| crystal | symmetry | system | theory | c-axis lattice thermal conductivity [W m-1 K-1] |
|---|---|---|---|---|
| Cu4ZnBeGe2Te8 | P-1 | at 300 K | ML-r²SCAN | 7.5 |
| platinum(IV) oxide | C2/m | at 300 K | ML-r²SCAN | 53 |
| CdZn2Al3AsSe6 | Cm | at 300 K | ML-r²SCAN | 5.8 |
| Ni4P2O9 | P-3c1 | at 300 K | ML-r²SCAN+U | 8.4 |
| magnesium cobalt iron oxide (Mg30CoFeO32) | Pmmm | at 300 K | ML-r²SCAN+U | 30.9 |
| K2NaO3 | Cmce | at 300 K | ML-r²SCAN+U | 1.90 |
| PdCaTeO6 | P312 | at 300 K | ML-r²SCAN | 5.7 |
| MgCa2P2 | P-3m1 | at 300 K | ML-r²SCAN | 3.56 |
| calcium titanium chloride (CaTiCl6) | R-3 | at 300 K | ML-r²SCAN+U+rVV10 | 1.04 |
| Bi3O4Br | C2/c | at 300 K | ML-r²SCAN | 1.09 |
| diboron trisulfide | Cmmm | at 300 K | ML-r²SCAN+rVV10 | 25.2 |
| KScP2O7 | P21/c | at 300 K | ML-r²SCAN | 1.05 |